A fitted model's guesses for real and hypothetical materials

With ML-r2SCAN meta-GGA, we obtain for Sc2V3Al2 (space group C2/m) a ρ × λ (best axis) of 23.5 ×10⁻¹⁶ Ω m².